Neural-network predictions for materials that may not exist (not first-principles results).

At the ML-r2SCAN+rVV10 level, Ba2SnBi3 (Pnma) shows a formation energy from the elements of -0.75 eV atom⁻¹.

According to an ML model of a learned potential, amorphous Ga13As4Si5S64Se14 has a density ρ of 2.70 g/cm³.

At the ML-r2SCAN level, Ce3ZrO8 (No. 121) shows a clamped-ion permittivity ε_∞ computed with the r2SCAN functional of 6.27.

At the ML-r2SCAN+rVV10 with HSE06 band edges level, a ZnSiN2 (010)/cubic HfO2 (111) stack shows a valence band offset ΔE_v (positive if lower in HfO2) of 1.04 eV.

At the ML-DD-RSH-CAM level, O-site N in gadolinium titanate (No. 36) (remark: further charges may be stable) shows a transition level ε(0/-1) measured from the VBM of 2.73 eV.

At the ML-HSE06 + SOC level, the interface of Al0.8125Ga0.1875As0.6875P0.3125 with Al0.9375Ga0.0625As0.0625P0.9375, strained to GaAs (001) (remark: this method failed a lab check) shows a conduction band offset ΔE_c (positive if lower in Al0.8125Ga0.1875As0.6875P0.3125) of -0.34 eV.

According to ML-r2SCAN with HSE06's shift, amorphous GeSbTeS (atomic ratio Ge:Sb:Te:S = 22:44:13:21) (remark: a learned potential made the glass; this method failed a lab check) has an estimated optical band gap (Tauc) of 0.35 eV.

At the ML-PBEsol+U level, NiSeO2 (No. 5) shows a static dielectric constant ε_0 of 8.5.

At the ML-r2SCAN+rVV10 level, C8H7NO4S (P-1) shows an estimated band gap of 2.69 eV.

At the ML-r2SCAN level, Mn and Fe on each other's sites in Sc2MnFe3 (P63/mmc) (charge: 0) shows a close anti-site pair energy of 0.02 eV.

At the ML model of the study of adsorption in HSE06+D4 (starting from r2SCAN's structures) level, Tl2MgSnSe4(001) (No. 121) shows an E_ads(O) from HSE06+D4 of 1.79 eV.

At the ML-HSE06 level, AgNiSe2 (No. 194) shows an estimated band gap of 0.00 eV.

At the ML-r2SCAN level, HgMgS2(102) (No. 122) shows an IP of 6.29 eV.

At the ML-r2SCAN level, S in Cu at 700 K shows an intergranular segregation free energy of -0.96 eV.

According to ML-HSE06, BaLaCuTeSe2 (No. 62) has an optical permittivity ε_opt of 6.72.

At the ML-r2SCAN+rVV10 level, amorphous Ti67Si28B5 oxide (remark: a learned potential made the glass) shows an E_form of -3.14 eV atom⁻¹.

At the ML model of a learned potential level, amorphous Si29Y9.7O39.3N22.1 shows a density ρ of 3.36 g/cm³.

At the ML-r2SCAN+U level, Cs2PbTa2O7 (No. 44) (remark: without LO-TO splitting) shows an ω_max(Γ) of 843 cm-1.

According to ML-r2SCAN+rVV10, monolayer MoSe2 supported on ZrSiS has an unrelaxed separation energy per unit area of 0.30 J m⁻².

At the ML-r2SCAN+rVV10 with HSE06 band edges level, a Te3SeO8 (001)/NiTiO3 (0001) stack shows a valence band offset ΔE_v (positive if lower in NiTiO3) of -0.73 eV.

At the ML-r2SCAN+rVV10 with HSE06 band edges level, P63/mmc Mg(0001) on Pm-3m Ca3PN(100), fit 3 (remark: this method failed a lab check) shows an electron barrier height of 1.01 eV.

According to an ML model of a dielectric-dependent hybrid + SOC, the interface of PbSnO3 with BiScO3, strained to PbZr0.75Sn0.25O3 (001) (remark: this method failed a lab check) has a conduction band offset ΔE_c (positive if lower in PbSnO3) of 0.52 eV.

According to ML-HSE06, F on Se's site in YPSe3Te (P-1) (remark: further charges may be stable) has a transition level ε(+1/0) measured from the VBM of 0.67 eV.

According to ML-r2SCAN, crystalline Ti3HfC4 on amorphous HfSiO4 with 4.5 O/nm² between them (remark: a learned potential made the glass) has an unrelaxed interfacial separation energy per unit area of 2.38 J m⁻².

At the ML-r2SCAN level, the (10-10) surface of Ta3Ga4Pd2 (P-62c) shows a work function Φ of 4.51 eV.

At the ML-r2SCAN level, Hf2Al2Ir2SiIn (No. 115) shows an estimated band gap of 0.00 eV.

According to ML-r2SCAN+rVV10 with HSE06 band edges, the H vacancy in C8H12Cl2O4 (No. 14) (remark: further charges may be stable) has a transition level ε(+1/0) measured from the VBM of 1.43 eV.

At the ML-r2SCAN level, vanadium in aluminum at 600 K shows an intergranular segregation free energy of -0.22 eV.

According to ML-r2SCAN, VCo5 (P-62m) has an ω_p of 3.98 eV.

At the ML-r2SCAN level, Ti5N4 (No. 166) shows a rigidity modulus of 137 GPa.

At the ML-r2SCAN+rVV10 level, the WC (10-10)/KLaO2 (0001) interface (remark: this method failed a lab check) shows an ideal work of separation of 0.54 J m⁻².

At the ML-r2SCAN with HSE06's shift level, amorphous Si17Ti16.3O66.7 (remark: a learned potential made the glass; this method failed a lab check) shows an estimated optical band gap (Tauc) of 4.53 eV.